hexagonal zirconium gold arsenide ZrAuAs (space group P$\bar{6}$m2, no. 187) by ML-DFT-r2SCAN -> v$_F$,rms 3.53 ×10⁵ m/s
Ba2Pt6GaBi (space group C2/m) by ML-DFT-r2SCAN -> reflectivity at 450 nm 52.9 %
tetragonal Y-Rh-Co compound Y$_4$RhCo$_3$ (space group I4/mmm, no. 139) by ML-DFT-r2SCAN (remark: probably metallic, and in good metals electrons carry most of the heat) -> κ$_{min}$ 0.754 W/(m·K)
monoclinic BiSO$_4$F (space group C2/m, no. 12) by ML-DFT-r2SCAN -> energy separation ΔE to the next valence band 0.145 eV
monoclinic ordered W$_{0.25}$Mo$_{0.75}$Te$_{0.5}$Se$_{0.5}$S (space group C2/m, no. 12) by ML-r²SCAN+rVV10 -> cohesive energy E$_c$ 4.83 eV atom⁻¹
tetragonal LaGeBi$_2$ (space group P4/nmm, no. 129) by ML-r²SCAN+rVV10 -> total magnetic moment per atom 0.000 μB per atom
Im-3m Li(100) on P6/mmm TiB2(10-12) by ML-r²SCAN+rVV10 -> Φ(Li) − Φ(TiB$_2$) -1.27 eV
monoclinic K$_3$Mg$_2$TeO$_6$ (space group C2/m, no. 12) by ML-r²SCAN shifted to the HSE06 gap -> threshold energy for direct absorption of 10 per micrometer 2.53 eV